Formula  Functional  Remark  Formation energy [eV/atom]
indium-yttrium-tellurium glass (64 at.% In, 14 at.% Y and 22 at.% Te)  ML-r²SCAN+rVV10  a learned potential made the glass  -0.29